Machine-learning estimates, not calculations

a film of PtCoO2(0001) on NiTe2(0001) was studied in ML-r2SCAN+rVV10, where its W_sep equals 3.42 J m⁻². Within ML-r2SCAN+rVV10, the Pt(001)/Ti-ended Ti5Si3(10−11) interface (remark: this method has passed no lab check, and failed one on pairs that react) is found to have a W_sep of 5.72 J m⁻². Within ML-r2SCAN+rVV10, a film of Ba2PdF6(100) on TiPtGe(100) is found to have a W_sep of 1.85 J m⁻². P63mc MoN(10-10) on Pnnm OsP2(101) was studied in ML-r2SCAN+rVV10 (remark: this method failed a lab check: work of separation), where its W_sep equals 3.24 J m⁻². a film of ScTe(10-11) on NbAu2(10-10) was studied in ML-r2SCAN+rVV10, where its W_sep equals 2.65 J m⁻². a film of Cu(111) on Na(111) was studied in ML-r2SCAN+rVV10, where its W_sep equals 1.29 J m⁻². P-4m2 AlGaAs2(001) [zincblende (100)] on Fm-3m Xe(100) was studied in ML-r2SCAN+rVV10, where its W_sep equals 0.17 J m⁻². Within ML-r2SCAN+rVV10, P63/mmc TaS2(0001) on Pnma IrSi(101) is found to have a W_sep of 1.14 J m⁻². Within ML-r2SCAN+rVV10, Cmcm YGe(001) on Pmmn Cu3Al(021) is found to have a W_sep of 2.12 J m⁻². Fm-3m ThN(110) on P-31m BaSb2O6(10-12) was studied in ML-r2SCAN+rVV10 (remark: this method failed a lab check: work of separation), where its W_sep equals 3.16 J m⁻². Pnma GdScO3(100) on P21/c Ca3WO6(010) was studied in ML-r2SCAN+rVV10, where its W_sep equals 2.94 J m⁻². Within ML-r2SCAN+rVV10, a film of Mg(0001) on β-Co(100) is found to have a W_sep of 2.71 J m⁻².